Estimated by a model fitted to DFT

Crystal, Functional, Remark, W_sep [J/m²]
P6₃/mmc MoSe₂(0001)/P6₃/mmc MgMoN₂(101̄2) junction, ML-predicted r2SCAN+rVV10, -, 0.4
P6₃/mmc Cr₂AlC(0001)/R3m InSe(0001) junction, ML-predicted r2SCAN+rVV10, this method failed a lab check: work of separation, 1.8